Machine-learning estimates, not calculations

α-Ti₂Se (110) on top of δ-Ni₂Si (100) / ML-r2SCAN+rVV10 / work of separation 3.83 J/m2